formula  method  remark  hole barrier from the first layer into the second [eV]
β-(AlxGa1−x)2O3 (x = 0.125)/β-Ga2O3 interface on a (010) β-In0.25Ga1.75O3 substrate  an ML model of a dielectric-dependent hybrid + SOC  this method failed a lab check  0.0
La0.5Bi0.5Ga0.25Sc0.75O3/Sr0.5Ca0.5Hf0.75Sn0.25O3 interface on a (001) PrScO3 substrate  an ML model of a dielectric-dependent hybrid + SOC  this method failed a lab check  1.3
KTaO3/SrxCa1−xHfO3 (x = 0.5) interface on a (001) PbHfO3 substrate  an ML model of a dielectric-dependent hybrid + SOC  this method failed a lab check  0.5
KNbO3/Sr0.5Ca0.5Zr0.75Ti0.25O3 interface on a (001) PbSn0.5Ti0.5O3 substrate  an ML model of a dielectric-dependent hybrid + SOC  this method failed a lab check  0.4
β-Al1.25In0.25Ga0.5O3/β-AlIn0.5Ga0.5O3 on β-In0.25Ga1.75O3(010)  an ML model of a dielectric-dependent hybrid + SOC  this method failed a lab check  -0.1
KNbO3/Sr0.5Pb0.5Zr0.5Ti0.5O3 interface on a (001) SrTiO3 substrate  an ML model of a dielectric-dependent hybrid + SOC  this method failed a lab check  -1.1
BaxPb1−xHfO3 (x = 0.5)/KxNa1−xTaO3 (x = 0.5) interface on a (001) La0.5Y0.5Sc0.5Lu0.5O3 substrate  an ML model of a dielectric-dependent hybrid + SOC  this method failed a lab check  0.6
Ba0.5Pb0.5Hf0.25Sn0.75O3/KNbO3 on KNbO3(001)  an ML model of a dielectric-dependent hybrid + SOC  this method failed a lab check  0.2
Ba0.5Ca0.5HfO3/K0.5Ag0.5TaO3 on SrTiO3(001)  an ML model of a dielectric-dependent hybrid + SOC  this method failed a lab check  -0.5
KTaxNb1−xO3 (x = 0.75)/LaxY1−xScO3 (x = 0.5) interface on a (001) La0.5Bi0.5Al0.25In0.75O3 substrate  an ML model of a dielectric-dependent hybrid + SOC  this method failed a lab check  0.1
KTaxSb1−xO3 (x = 0.5)/PbSnO3 interface on a (001) SrTiO3 substrate  an ML model of a dielectric-dependent hybrid + SOC  this method failed a lab check  -1.2
β-(InxGa1−x)2O3 (x = 0.125)/β-Al1.25In0.5Ga0.25O3 interface on a (001) β-Al0.5In0.5GaO3 substrate  an ML model of a dielectric-dependent hybrid + SOC  this method failed a lab check  0.2
SrSn0.5Ti0.5O3/PbZr0.75Hf0.25O3 on Sr0.5Pb0.5Sn0.75Ti0.25O3(001)  an ML model of a dielectric-dependent hybrid + SOC  this method failed a lab check  -1.1
SrSnO3/LaGaO3 on Y0.5Bi0.5LuO3(001)  an ML model of a dielectric-dependent hybrid + SOC  this method failed a lab check  -0.6
BaHfxTi1−xO3 (x = 0.25)/SrTiO3 interface on a (001) LaGaO3 substrate  an ML model of a dielectric-dependent hybrid + SOC  this method failed a lab check  -0.2
β-Al0.75Ga1.25O3/β-Al0.5In0.25Ga1.25O3 on β-Al0.5Ga1.5O3(001)  an ML model of a dielectric-dependent hybrid + SOC  this method failed a lab check  -0.1
SrxPb1−xHfO3 (x = 0.5)/BaHfxSn1−xO3 (x = 0.75) interface on a (001) BaSnO3 substrate  an ML model of a dielectric-dependent hybrid + SOC  this method failed a lab check  1.2
Ba0.5Pb0.5ZrO3/BaSn0.5Ge0.5O3 on PbZrO3(001)  an ML model of a dielectric-dependent hybrid + SOC  this method failed a lab check  0.6
LaInO3/LaxBi1−xInO3 (x = 0.5) interface on a (001) SrTiO3 substrate  an ML model of a dielectric-dependent hybrid + SOC  this method failed a lab check  -0.5
SrxPb1−xZrO3 (x = 0.5)/Sr0.5Pb0.5Hf0.75Ti0.25O3 interface on a (001) GdScO3 substrate  an ML model of a dielectric-dependent hybrid + SOC  this method failed a lab check  0.1
NaNbO3/AgSbO3 on NdGaO3(001)  an ML model of a dielectric-dependent hybrid + SOC  this method failed a lab check  -0.9
LaAl0.5Lu0.5O3/LaLuO3 on SrSnO3(001)  an ML model of a dielectric-dependent hybrid + SOC  this method failed a lab check  -0.2
NaTaxSb1−xO3 (x = 0.25)/KTaxNb1−xO3 (x = 0.75) interface on a (001) La0.5Y0.5ScO3 substrate  an ML model of a dielectric-dependent hybrid + SOC  this method failed a lab check  -0.4
BaTiO3/LaScO3 interface on a (001) SrHfO3 substrate  an ML model of a dielectric-dependent hybrid + SOC  this method failed a lab check  0.4